ML-r2SCANh predicts that NiGa3V3O13 (#176) (remark: without LO-TO splitting) has a top zone-centre optical mode of 1017 cm^-1.

ML-r2SCAN predicts that Pr3O4Br (#63) (remark: without LO-TO splitting) has a top zone-centre optical mode of 548 cm^-1.